{"compound": "AlHg₂NaTe₄", "space_group": "I4̄2m", "method": "ML-r2SCAN", "average LTC at 300 K excluding isotope scattering, from r2SCAN Boltzmann transport calculations [W/m-K]": 0.44}
{"compound": "HgS₄Se₇Zn₁₀", "space_group": "Pnma", "method": "ML-r2SCAN+rVV10", "average LTC at 300 K excluding isotope scattering, from r2SCAN Boltzmann transport calculations [W/m-K]": 3.23}